Estimated by a model fitted to DFT

compound  theory  remark  interface separation energy [J/m^2]
ThOS(001) [P4/nmm]/InS(100) [Pnnm] interface  estimated r²SCAN+rVV10  -  0.5
Pnnm CaCl2(010) on Cmcm BaPdS2(110)  estimated r²SCAN+rVV10  -  0.5
SrSn(001) [Cmcm]/Co(101̄1) [P6₃/mmc] interface  estimated r²SCAN+rVV10  -  1.9
Cmcm ZrSi2(021) on Fm-3m Co2MnGa(110)  estimated r²SCAN+rVV10  -  3.4
LaAlO₃(110) [Pm3̄m]/Sc₂Se₃(001) [Fddd] interface  estimated r²SCAN+rVV10  -  1.4
FeNi₃(110) [Pm3̄m]/LiGa(110) [Fd3̄m] interface  estimated r²SCAN+rVV10  -  3.2
Pm-3m BaNbO3(111) on P2/c ZnWO4(110)  estimated r²SCAN+rVV10  this method failed a lab check: work of separation  2.8
MnIr(110) [P4/mmm]/Pt₂Si(101) [I4/mmm] interface  estimated r²SCAN+rVV10  -  3.7